Machine-learning estimates for materials that may not exist (not first-principles results):

tetragonal TaO<sub>2</sub>(100)/tetragonal SnF<sub>4</sub>(001) by ML-r2SCAN+rVV10 with HSE06 band edges (remark: this method failed a lab check) → electron barrier 0.1 eV
hexagonal Mg(0001)/monoclinic Pb<sub>2</sub>O<sub>3</sub>(100) by ML-r2SCAN+rVV10 with HSE06 band edges (remark: this method failed a lab check) → electron barrier 0.2 eV